ML estimates for real and hypothetical materials:

Ti2CCl2/single-layer hafnium disulfide contact | ML-r2SCAN+rVV10 | work per unit area to rigidly separate the interface: 0.24 J/m2
platinum (111)/single-layer h-BN contact | ML-r2SCAN+rVV10 | work per unit area to rigidly separate the interface: 0.49 J/m2
indium (101)/single-layer zirconium nitride chloride contact | ML-r2SCAN+rVV10 | work per unit area to rigidly separate the interface: 0.32 J/m2
niobium carbide (100)/single-layer germanium selenide contact | ML-r2SCAN+rVV10 | work per unit area to rigidly separate the interface: 0.84 J/m2
thallium (10-10)/single-layer WSSe (Se side down) contact | ML-r2SCAN+rVV10 | work per unit area to rigidly separate the interface: 0.37 J/m2
rhodium ditelluride/single-layer platinum ditelluride contact | ML-r2SCAN+rVV10 | work per unit area to rigidly separate the interface: 0.53 J/m2
monolayer MoSSe (Se side down) on Sb(01-12) | ML-r2SCAN+rVV10 | work per unit area to rigidly separate the interface: 0.36 J/m2
osmium (10-10)/single-layer germanium monosulfide contact | ML-r2SCAN+rVV10 | work per unit area to rigidly separate the interface: 3.54 J/m2
osmium (10-10)/single-layer bismuth oxyiodide contact | ML-r2SCAN+rVV10 | work per unit area to rigidly separate the interface: 0.83 J/m2
zirconium carbide (100)/single-layer tin disulfide contact | ML-r2SCAN+rVV10 | work per unit area to rigidly separate the interface: 0.92 J/m2
Pt3Sn (111)/single-layer gallium(II) sulfide contact | ML-r2SCAN+rVV10 | work per unit area to rigidly separate the interface: 0.42 J/m2
monolayer PtSe2 on CoSi2(110) | ML-r2SCAN+rVV10 | work per unit area to rigidly separate the interface: 1.03 J/m2